Surrogate-model predictions

With ML-predicted HSE06, we obtain for a boron-vacancy complex in cubic diamond (C) an association energy (neutral pair from neutral constituents, energy cost of separating the pair) of 3.88 eV.
With ML-predicted HSE06, we obtain for F on O's site next to I on O's site in rutile TiO2 (P42/mnm) an association energy (E_F = E_v + E_g/2, energy cost of separating the pair) of 0.12 eV.
With surrogate HSE06, we obtain for a manganese interstitial adjacent to a calcium dopant on an yttrium site in cubic Y₂O₃ (Ia3̄) an association energy (neutral pair from neutral constituents, energy cost of separating the pair) of 3.58 eV.
Calculations on a zinc dopant on a gallium site adjacent to an indium dopant on a gallium site in monoclinic Ga₂O₃ with ML-estimated HSE06 yield an association energy (In_{Ga}⁰ + Zn_{Ga}⁰ -> (In_{Ga}–Zn_{Ga})⁰, energy cost of separating the pair) of 0.03 eV.